Estimates, from a fitted model

Each compound, then its ML-estimated bulk modulus B [gigapascals]
AgPd2S4, 76
KSc2F7, 65
Ta0.04Os0.96O2, 287
Ta0.15Hf0.85B (Cmcm, no. 63), 221
In5Ir4, 165
In12S, 38.3
Ta4Co2Te, 150
Co8.32Mn0.68S8, 113
Na2Sn2O3, 30.4
SrMgSe2 (Pmc2_1, no. 26), 47.7
Ni0.44Au0.56, 172
Li3MnCoSi2O8, 98
Ge0.67Sn0.33O2, 201
Mn2Sb4O13, 126
CePr2Ni3, 58
Bi2HCl12, 10.2
Li6CoSe4, 37.9
PrGdO3, 139
EuAl2In2, 49.2
CsLaSe2, 33.6
Nb2PdC (P6_3/mmc, no. 194), 207
Pr2AlB2AuO9, 128
Ti0.138V0.782Sb0.92O4, 109
Na4IrS4 (C2/m, no. 12), 27.7
Er2Ge4O11, 151
N(NiSb)2, 115
Si6Zn6Co2O21, 125
Zn0.74Fe0.18Mg0.02Co0.06Al2O4, 212
BaNi2As1.87P0.13, 66
Cs2V (Pnma, no. 62), 6.7
Cr3Mn3N, 154
PCd3, 54